Machine-learning estimates, not calculations

According to ML-estimated HSE06 hybrid DFT, the Oᵢ–Coᵢ center in diamond cubic elemental silicon has an E_bind ((Coᵢ-Oᵢ)× formed from Coᵢ× + Oᵢ×, isolated defects minus complex) of 0.39 eV. According to estimated HSE06 hybrid DFT, the Sc_C–Cl_Si center in 4H-carborundum has an E_bind ((Cl_Si-Sc_C)′′ formed from Cl_Si′ + Sc_C′, isolated defects minus complex) of 1.87 eV. At the ML-HSE06 hybrid DFT level, the Sn_W–Be_W center in 2H-tungsten disulphide shows an E_bind (neutral defects, isolated defects minus complex) of 0.67 eV. According to estimated HSE06 hybrid DFT, the Mg_Si–Be_Si center in alpha-quartz silicon dioxide (space group P3₂21) has an E_bind (EF = Ev + Eg/2, isolated defects minus complex) of -0.85 eV. At the surrogate HSE06 hybrid DFT level, the Ga_Ge–Be_Ge center in diamond-cubic germanium (space group Fd3̄m) shows an E_bind ((Be_Ge-Ga_Ge)′ formed from Be_Ge′′ + Ga_Ge′ + 2 h⁺, isolated defects minus complex) of -0.23 eV. According to ML-estimated HSE06 hybrid DFT, the Feᵢ–Cl_O center in c-indium sesquioxide has an E_bind ((Cl_O-Feᵢ)• formed from Cl_O• + Feᵢ×, isolated defects minus complex) of 0.01 eV. At the ML-estimated HSE06 hybrid DFT level, the Fe_Hf–Ba_Hf center in hafnium zirconate (space group Pc) (an ordered alloy) shows an E_bind ((Ba_Hf-Fe_Hf)′′′′ formed from Ba_Hf′′ + Fe_Hf′′, isolated defects minus complex) of -0.25 eV. According to estimated HSE06 hybrid DFT, the Na_Ca–Hf_Ca center in alpha-calcium difluoride has an E_bind ((Hf_Ca-Na_Ca)× formed from Hf_Ca• + Na_Ca′, isolated defects minus complex) of 0.54 eV. According to surrogate HSE06 hybrid DFT, the Hf_Mg–Al_Mg center in rock-salt magnesia has an E_bind ((Al_Mg-Hf_Mg)× formed from Al_Mg• + Hf_Mg× + e⁻, isolated defects minus complex) of 0.39 eV. At the ML-HSE06 hybrid DFT level, Li on Sr's site next to Si on Sr's site in tetragonal SrTiO3 (space group I4/mcm) shows an E_bind ((Li_Sr-Si_Sr)•• formed from Li_Sr× + Si_Sr••, isolated defects minus complex) of 0.23 eV. According to ML-estimated HSE06 hybrid DFT, the Na_La–Cd_La center in rhombohedral lanthanum aluminum oxide has an E_bind ((Cd_La-Na_La)′ formed from Cd_La× + Na_La′, isolated defects minus complex) of 0.6 eV. At the ML-HSE06 hybrid DFT level, the Zn_Al–Mn_Al center in w-aluminium nitride shows an E_bind ((Mn_Al-Zn_Al)′′ formed from Mn_Al′ + Zn_Al′, isolated defects minus complex) of -0.53 eV. At the estimated HSE06 hybrid DFT level, the Ga_As–C_As center in cubic gallium(III) arsenide shows an E_bind ((C_As-Ga_As)′′ formed from C_As′ + Ga_As′, isolated defects minus complex) of -0.11 eV. At the ML-predicted HSE06 hybrid DFT level, the V_Ga–La_Ga center in beta-gallia shows an E_bind ((La_Ga-V_Ga)′′ formed from La_Ga× + V_Ga′′, isolated defects minus complex) of 0.81 eV. At the surrogate HSE06 hybrid DFT level, the K_Al–In_Al center in α-aluminium oxide shows an E_bind (neutral defects, isolated defects minus complex) of 0.38 eV. According to estimated HSE06 hybrid DFT, the Na_Ga–Cd_In center in indium gallium zinc oxide (space group P2/m) (an ordered alloy) has an E_bind ((Cd_In-Na_Ga)• formed from Cd_In× + Na_Ga•, isolated defects minus complex) of 0.47 eV. According to surrogate HSE06 hybrid DFT, the Crᵢ–In_Hf center in hafnium dioxide (space group Pca2₁) has an E_bind ((In_Hf-Crᵢ)′′ formed from In_Hf′ + Crᵢ′, isolated defects minus complex) of 0.12 eV. According to ML-estimated HSE06 hybrid DFT, the Si_B–Ca_B center in h-boron nitride (space group P6₃/mmc) has an E_bind ((Ca_B-Si_B)′ formed from Ca_B′ + Si_B×, isolated defects minus complex) of 0.8 eV. At the estimated HSE06 hybrid DFT level, the Fᵢ–Si_N center in α-gallium(III) nitride shows an E_bind (neutral defects, isolated defects minus complex) of 2.22 eV. According to estimated HSE06 hybrid DFT, the Hᵢ–As_O center in monoclinic zirconium oxide has an E_bind (neutral defects, isolated defects minus complex) of 3.45 eV. At the ML-predicted HSE06 hybrid DFT level, F on P's site next to interstitial Ni in zinc-blende InP (space group F-43m) shows an E_bind (neutral defects, isolated defects minus complex) of 0.65 eV. According to ML-estimated HSE06 hybrid DFT, Mg on Si's site next to Zn on Si's site in beta-Si3N4 (space group P63/m) has an E_bind ((Mg_Si-Zn_Si)× formed from Mg_Si× + Zn_Si×, isolated defects minus complex) of 1.01 eV. According to surrogate HSE06 hybrid DFT, the N_O–C_O center in zirconium orthosilicate (space group I4₁/amd) has an E_bind ((C_O-N_O)••• formed from C_O••• + N_O×, isolated defects minus complex) of 4.24 eV. According to ML-predicted HSE06 hybrid DFT, Mg on Mo's site next to Ti on Mo's site in 2H-MoS2 (space group P63/mmc) has an E_bind ((Mg_Mo-Ti_Mo)′ formed from Mg_Mo× + Ti_Mo′, isolated defects minus complex) of 0.79 eV. According to ML-predicted HSE06 hybrid DFT, the Asᵢ–Zn_In center in CuAu-I ordered InGaAs₂ (space group P4̄m2) (an ordered alloy) has an E_bind ((Zn_In-Asᵢ)× formed from Zn_In′ + Asᵢ•, isolated defects minus complex) of 0.74 eV. At the ML-HSE06 hybrid DFT level, the Y_Sn–P_Sn center in cassiterite (stannic oxide) shows an E_bind ((P_Sn-Y_Sn)•• formed from P_Sn• + Y_Sn•, isolated defects minus complex) of 0.7 eV. According to estimated HSE06 hybrid DFT, In on Ge's site next to interstitial Fe in alpha-quartz GeO2 (space group P3121) has an E_bind ((In_Ge-Feᵢ)′ formed from In_Ge′ + Feᵢ×, isolated defects minus complex) of 0.32 eV. According to ML-predicted HSE06 hybrid DFT, Zn on C's site next to a vacancy of C in C (space group Fd-3m) has an E_bind (EF = Ev + Eg/2, isolated defects minus complex) of 7.28 eV. At the ML-predicted HSE06 hybrid DFT level, the Sn_Ga–Ga_Sb center in cubic gallium(III) antimonide shows an E_bind (neutral defects, isolated defects minus complex) of 1.33 eV. At the ML-HSE06 hybrid DFT level, the W_Y–Ca_Y center in bixbyite yttrium(III) oxide shows an E_bind (n-type limit, EF = Ec, isolated defects minus complex) of -0.39 eV. At the ML-predicted HSE06 hybrid DFT level, the Liᵢ–As_Al center in B3 aluminium arsenide shows an E_bind ((As_Al-Liᵢ)′ formed from As_Al× + Liᵢ• + 2 e⁻, isolated defects minus complex) of 0.57 eV. At the ML-predicted HSE06 hybrid DFT level, C on Te's site next to Si on Te's site in ZnTe (space group F-43m) shows an E_bind ((C_Te-Si_Te)× formed from C_Te× + Si_Te×, isolated defects minus complex) of 0.78 eV.